Estimated by a model fitted to DFT

R-3c LaCuO3(10-14) on P-43m Cu3NbSe4(110) by ML-estimated r2SCAN+rVV10 (remark: this method failed a lab check: work of separation) → ideal work of separation (W$_{sep}$) 0.93 J/m2
P4/mmm FePd(101) on Pm-3n Nb3Pt(111) by ML-estimated r2SCAN+rVV10 → ideal work of separation (W$_{sep}$) 3.7 J/m2
Cmcm Fe3Al2Si4(021) on Fm-3m Yb(100) by ML-estimated r2SCAN+rVV10 → ideal work of separation (W$_{sep}$) 2.53 J/m2
Ama2 Sr2SnS4(100) on Fm-3m Ar(110) by ML-estimated r2SCAN+rVV10 → ideal work of separation (W$_{sep}$) 0.14 J/m2
cubic Nb(110)/cubic Yb(100) interface by ML-estimated r2SCAN+rVV10 → ideal work of separation (W$_{sep}$) 2.19 J/m2
hexagonal Tc(10$\bar{1}$0)/cubic VIr$_{3}$(100) interface by ML-estimated r2SCAN+rVV10 → ideal work of separation (W$_{sep}$) 6.14 J/m2
tetragonal TiAl(110)/cubic Nb$_{3}$Al$_{2}$C(110) interface by ML-estimated r2SCAN+rVV10 → ideal work of separation (W$_{sep}$) 3.46 J/m2
Cmcm Y3Ge4(001) on Fm-3m Rh(100) by ML-estimated r2SCAN+rVV10 → ideal work of separation (W$_{sep}$) 4.02 J/m2
Cmcm ZrTe5(010) on P63/mmc Ti2AlN(10-10) by ML-estimated r2SCAN+rVV10 → ideal work of separation (W$_{sep}$) 1.06 J/m2
tetragonal Ba$_{3}$SiO$_{5}$(001)/SiO$_{2}$(001) [P4$_{1}$2$_{1}$2] interface by ML-estimated r2SCAN+rVV10 → ideal work of separation (W$_{sep}$) 2.8 J/m2
cubic YPt$_{2}$(100)/TaN(10$\bar{1}$1) [P$\bar{6}$m2] interface by ML-estimated r2SCAN+rVV10 → ideal work of separation (W$_{sep}$) 3.57 J/m2
rhombohedral KPrO$_{2}$(10$\bar{1}$4)/monoclinic GdNbO$_{4}$(010) interface by ML-estimated r2SCAN+rVV10 → ideal work of separation (W$_{sep}$) 1.03 J/m2
cubic LaZn(110)/cubic Mg$_{2}$Si(110) interface by ML-estimated r2SCAN+rVV10 (remark: this method failed a lab check: work of separation) → ideal work of separation (W$_{sep}$) 1.71 J/m2
cubic Ta(111)/tetragonal AlInAs$_{2}$(100) [zincblende (110)] interface by ML-estimated r2SCAN+rVV10 (remark: this method failed a lab check: work of separation) → ideal work of separation (W$_{sep}$) 3.02 J/m2
Fm-3m K2SiF6(111) on R-3c Ga2O3(0001) by ML-estimated r2SCAN+rVV10 → ideal work of separation (W$_{sep}$) 0.63 J/m2
Sn(100) coating on V$_{2}$O$_{5}$(001) (shcherbinaite type) by ML-estimated r2SCAN+rVV10 (remark: this method failed a lab check: a work of adhesion's change between two substrates) → separation work 0.65 J/m2